Approximate values: calculated results with some random noise added.

Approximate r2SCAN with hybrid band edges puts the hole barrier for Zr₀.₉Si₀.₁O₂ on GaP (remark: a learned potential made the glass; this method failed its lab check) at 2.52 eV.
Evaluating the hole barrier for a CuGa₂/InAlAs₂(110) Schottky junction (remark: this method failed its lab check) with approximate r2SCAN with HSE06 band edges gives 0.60 eV.
The entry for a TaV₂/CdTe(001) Schottky junction (remark: this method failed its lab check) records the approximate r2SCAN with HSE06 band edges hole barrier as about 0.37 eV.
The table lists the approximate r2SCAN with HSE06 band edges hole barrier for a CuAl/O-terminated diamond(110) Schottky junction (remark: this method failed its lab check) as about 2.0 eV.
Result for a VSi₂/AlN(0001̄) Schottky junction (remark: this method failed its lab check), approximate r2SCAN with HSE06 band edges level, hole barrier: 3.21 eV.
The hole barrier obtained with approximate r2SCAN with HSE06 band edges for a Cu/AlGaSb₂(110) Schottky junction (remark: this method failed a lab check: a barrier's change between two contacts on one III–V crystal; this method failed a lab check: a barrier's change between two nitrides or other such compounds on Si or Ge) is 0.67 eV.
Approximate r2SCAN with HSE06 band edges predicts the hole barrier for a TaIr/SiGe(110) Schottky junction (remark: this method failed its lab check) to be 0.74 eV.
